Crystal, Space group, System, Method, Remark, Result
Ba20C45Ca4Sr6, P2_12_12_1, 300 K, ML-r2SCAN, -, median free path (heat carriers) 15.0 nm
K3Al2Si8Pd15Au12, Immm, -, ML-r2SCAN, -, interband ε2 (3 eV) 9.7
La3Mg2Pd4, C2/m, -, ML-r2SCAN, -, absorption of a small sphere in water (700 to 1350 nm) 5.96 μm²/μm³
TiTe, Fm-3m, -, ML-r2SCAN+rVV10, -, reflectance (650 nm) 33.3 %
O24PbSi5Zn12, P1, -, ML-r2SCANh, -, predicted band gap with spin-orbit coupling 3.25 eV
RhSc2, Fm-3m, "V(Rh)⁰ center, in the rhodium-rich limit", ML-r2SCAN, -, unrelaxed formation energy 3.45 eV
ZrTi, Pm-3m, -, ML-r2SCAN, -, hydrostatic bulk modulus 91 GPa
amorphous As53Ba47 oxynitride with 20% N, -, -, ML-r2SCAN+rVV10, a learned potential made the glass, mean bond length 2.440 Å